Machine-learning estimates for real and hypothetical materials (not calculations).

1. Si<sub>0.47</sub>Ba<sub>0.3</sub>Ge<sub>0.23</sub>O<sub>1.7</sub> glass: ML-DFT (r2SCAN) (remark: a learned potential made the glass) static relative permittivity 8.4
2. amorphous Zr75Si14Mo11 oxynitride with 15% N: ML-DFT (r2SCAN) (remark: a learned potential made the glass) static relative permittivity 21.3
3. amorphous P47Zr40Al10La3 oxide: ML-DFT (r2SCAN) (remark: a learned potential made the glass) static relative permittivity 10.0
4. amorphous Zr88Sb12 oxide: ML-DFT (r2SCAN) (remark: a learned potential made the glass) static relative permittivity 22.4
5. amorphous Al74Si17Na9 oxide: ML-DFT (r2SCAN) (remark: a learned potential made the glass) static relative permittivity 7.49
6. Ga<sub>0.41</sub>In<sub>0.38</sub>Zn<sub>0.21</sub>O<sub>1.4</sub> glass: ML-DFT (r2SCAN) (remark: a learned potential made the glass) static relative permittivity 13.7
7. In<sub>0.67</sub>Sn<sub>0.17</sub>Ga<sub>0.16</sub>O<sub>1.59</sub> glass: ML-DFT (r2SCAN) (remark: a learned potential made the glass) static relative permittivity 15.4
8. Nb<sub>0.46</sub>Ge<sub>0.28</sub>Ga<sub>0.26</sub>O<sub>2.1</sub> glass: ML-DFT (r2SCAN) (remark: a learned potential made the glass) static relative permittivity 12.6
9. amorphous Hf46Nb26Mg23Zr5 oxide: ML-DFT (r2SCAN) (remark: a learned potential made the glass) static relative permittivity 19.2
10. Ti<sub>0.61</sub>Zr<sub>0.15</sub>Nb<sub>0.13</sub>Hf<sub>0.11</sub>O<sub>2.065</sub> glass: ML-DFT (r2SCAN) (remark: a learned potential made the glass) static relative permittivity 27.3
11. amorphous C27N17Si43H13 at 2.138 g/cm³: ML-DFT (r2SCAN) (remark: a learned potential made the glass) static relative permittivity 8.1
12. H-B-N-Si glass (26 at.% B, 18 at.% N and 11 at.% Si, balance H, mass density 2.492 g cm⁻³): ML-DFT (r2SCAN) (remark: a learned potential made the glass) static relative permittivity 9.1
13. Si<sub>0.56</sub>Nb<sub>0.28</sub>Ti<sub>0.16</sub>O<sub>2.14</sub> glass: ML-DFT (r2SCAN) (remark: a learned potential made the glass) static relative permittivity 8.3
14. amorphous Si83Ba9Sr8 oxynitride with 30% N: ML-DFT (r2SCAN) (remark: a learned potential made the glass) static relative permittivity 7.27
15. In<sub>0.86</sub>Zn<sub>0.06</sub>Mg<sub>0.05</sub>Si<sub>0.03</sub>O<sub>1.46</sub> glass: ML-DFT (r2SCAN) (remark: a learned potential made the glass) static relative permittivity 15.4
16. Ge<sub>0.71</sub>Si<sub>0.29</sub>O<sub>2</sub> glass: ML-DFT (r2SCAN) (remark: a learned potential made the glass) static relative permittivity 5.00